Values estimated by a neural network (not simulated directly)

ML-r²SCAN run on La2PdP2 in P63/mmc finished: transverse sound speed = 2.66 km/s
ML-r²SCAN run on TaZn4Ni4Au2 in Fm-3m finished: transverse sound speed = 1.89 km/s